Estimates, from a fitted model

For each compound: ML-estimated static permittivity; ML-estimated temperature of fusion [kelvins]; ML-estimated θ_D [kelvin]; ML-estimated nanoindentation hardness [GPa]; ML-estimated highest phonon frequency [cm⁻¹]
Ba₃MnNb₂O₂.₂₅S₆.₇₅: 22, 1533, 260, 3.0, 616
Ca₃P₀.₈₅Sb₀.₁₅N: 28, 1811, 476, 5.3, 407
Cu₄Bi₆O₁₃: 20, 1273, 250, 3.2, 599
KBC: 12, 1596, 693, 10, 1202
Ar0.2H0.8: 3.8, 136, 210, 1.0, 2672
NbO₆YZr: 24, 2236, 505, 7.4, 825
VNCl₈O: 4.6, 274, 163, 0.8, 1231
Cr6In2Sn3Te15: 26, 1081, 182, 2.1, 226
LaSBr (lanthanum sulfide bromide): 14, 1506, 224, 1.7, 282
Y₂MgMnO₆: 17, 2105, 548, 11, 672
NdScWO₆: 23, 2169, 425, 7.1, 854
Ca₅Sb₂Nb₂O₁₅: 24, 2059, 532, 7.5, 839
Sr₄NdB₃O₁₀: 11, 1814, 404, 5.9, 1312
Y2Ti2MnNb2O14: 28, 1821, 507, 8.0, 846
Ti0.25Zr0.25Hf0.25Pb0.125Zn0.125O2: 30, 1787, 416, 9, 784
Sr₆Ti₄B₂O₁₇: 69, 1879, 484, 9, 1083
FeSc₂Se₄ [Fd-3m, no. 227]: 14, 1631, 261, 2.9, 279
Sr₄GdB₃O₁₀: 11, 1780, 408, 5.8, 1269
Zn₂V₂S₇ [C2/c, no. 15]: 12, 1158, 279, 2.9, 476
YbNbCu₀.₀₀₇P₀.₀₀₂I₀.₀₀₄O₄.₀₂₂: 20, 2221, 444, 8, 830
BaSn₀.₀₆Ti₀.₉₄O₃: 210, 1826, 413, 6.9, 613
BIO₂: 5.5, 743, 233, 5.0, 1409
Mn₀.₇₈Ni₂.₂₂P₂O₈: 7.3, 1445, 537, 6.4, 1149
Au₂W₂O₇: 14, 1051, 228, 4.7, 921